YZn$_5$Hg$_2$(114) slab (I4/mmm, No. 139)
functional: ML-DFT (LDA)
work function: 4.30 eV

In$_{0.0625}$Ga$_{0.9375}$As$_{0.0625}$Sb$_{0.9375}$/Cd$_x$Mg$_{1-x}$Se (x = 0.1875) interface, pseudomorphic on ZnTe(001)
functional: ML-HSE06+SOC
remark: this method failed a lab check
electron barrier from the first layer into the second: 0.20 eV

Y$_3$O$_4$ (C2/c, No. 15)
functional: ML-DFT-r2SCAN
mean lattice thermal conductivity with one isotope of each element at 300 K by the Boltzmann equation in r2SCAN: 8.6 W/(m K)

Y2Te3 (R-3m), (10-11) surface
functional: ML-r2SCAN+rVV10
surface energy: 0.47 J/m²

Mn$_6$TiO$_8$(111) slab (Fm-3m, No. 225), from the bulk band edges
functional: ML-DFT-HSE06
ionization potential: 4.53 eV

FePO$_4$(010) slab (Cmcm, No. 63), from the bulk band edges
functional: ML-DFT-HSE06
ionization potential: 9.83 eV

Ba$_5$As$_2$OSe (Cmc2$_1$, No. 36)
functional: ML-r2SCAN+rVV10
mean electron mass: 0.37 electron masses

YAsO$_3$ (P2$_1$/m, No. 11), $\mathrm{V_{O}}$
functional: ML-DFT-HSE06
remark: further charges may be stable
transition level above valence band (0/-1): 3.45 eV

Mo$_3$MnB$_4$(011) slab (Pm, No. 6)
functional: ML-DFT-r2SCAN
work function: 4.33 eV

CaYSn (P-62m)
functional: ML-DFT-r2SCAN
estimated band gap: 0.00 eV

amorphous Sr64Al23Si13 oxide
functional: ML-DFT-r2SCAN
remark: a learned potential made the glass
formation energy: -3.14 eV/atom

Li$_2$MnSb$_2$S$_6$ (Pnma, No. 62)
functional: ML-r2SCAN+rVV10
mean electron mass: 0.85 electron masses

Al$_2$Ga$_2$IrRuO$_{10}$ (P3m1, No. 156)
functional: ML-DFT-r2SCAN
bulk modulus: 228 GPa

BaSnOF$_4$ (Pbcm, No. 57)
functional: ML-DFT-r2SCAN
energy of formation: -3.15 eV per atom

Al$_x$Ga$_{1-x}$Sb (x = 0.125)/Hg$_{0.1875}$Cd$_{0.3125}$Mg$_{0.5}$S$_{0.3125}$Se$_{0.6875}$ interface, pseudomorphic on InP(001)
functional: ML-HSE06+SOC
remark: this method failed a lab check
electron barrier from the first layer into the second: -0.68 eV

Ni$_3$Hf in contact with a-ZrO$_2$
functional: ML-DFT-r2SCAN
remark: a learned potential made the glass
unrelaxed work of separation: 2.85 J/m²